Machine-learning estimates, not calculations

Crystal, Case, Method, Remark, (+/0) level relative to the valence band maximum [eV]
theta-aluminum(III) oxide, nearest-neighbor Be_Al–Si_Al pair, ML-hybrid DFT (HSE06), shallow levels aren't counted, 0.54